# Learned estimates of DFT results for possibly hypothetical materials (not simulated directly)

amorphous SiO<sub>2</sub>/HfO<sub>2</sub> with a mixed-oxide dipole layer (50% Ca, 50% V) by ML-DFT-r2SCAN (remark: a learned potential made the glass; this method failed a lab check; the HfO2 is largely crystalline) => threshold shift -0.46 V